1. BiAsO4 (space group P-1, no. 2): ML-DFT (r2SCAN) mean lattice thermal conductivity with one isotope of each element at 300 K by the Boltzmann equation in r2SCAN 1.5 W/(m K)
2. LiMg2GaAs4 (space group Pc, no. 7), temperature: 300: ML-DFT (r2SCAN) mean lattice thermal conductivity with one isotope of each element at 300 K by the Boltzmann equation in r2SCAN 3 W/(m K)
3. zircon-type YbVO4, 300 K: ML-DFT (r2SCAN) isotopically pure lattice thermal conductivity 6 W/(m K)
4. K2TaNbSe4 (space group P-6c2, no. 188), 300 K: ML-r2SCAN+rVV10 isotopically pure lattice thermal conductivity 6 W/(m K)